BP(110)/CaPtO<sub>3</sub>(110) heterojunction by ML-r2SCAN+rVV10 with HSE06 band edges => valence band offset of the film with respect to the substrate 0.3 eV